A fitted model's guesses for possibly hypothetical materials:

| Formula | Space group | System | Theory | Result |
|---|---|---|---|---|
| VPd2 intermetallic | I41/amd | (116) face | ML-RPBE | E_ads of OH (RPBE) -0.96 eV |
| B2 K1 O5 Sc1 | P21/c | - | ML-r2SCAN meta-GGA | mh 6.0 m_e |